# Properties predicted by machine learning (not simulated directly)

According to ML-r2SCAN+rVV10, amorphous Ta58Ba42 oxide (remark: a learned potential made the glass) has a density (d) of 6.7 g cm⁻³.